Machine-learning estimates, not calculations

ML-estimated HSE06 predicts that W on Si's site next to Zn on Si's site in Si2N2O (Cmc21) has a binding energy (positive if they attract) (W_Si(+2) + Zn_Si(-2) → W_Si–Zn_Si(0)) of 2.98 eV.
estimated HSE06 predicts that Mg on Ga's site next to interstitial Cl in β-Ga2O3 (C2/m) has a binding energy (positive if they attract) (Mg_Ga(-1) + Cl_i(+1) → Mg_Ga–Cl_i(0)) of 0.93 eV.
ML-estimated HSE06 gives a Br–Al defect pair (Br$_\text{O}$–Al$_\text{Ge}$) in rutile GeO$_{2}$ (#136) (remark: shallow levels aren't counted) a transition level below conduction band (+2/+1) of 3.45 eV.
ML-estimated HSE06 gives Al on Ge's site next to Lu on Ge's site in diamond-cubic Ge (Fd-3m) a binding energy (positive if they attract) (between neutral defects) of 0.77 eV.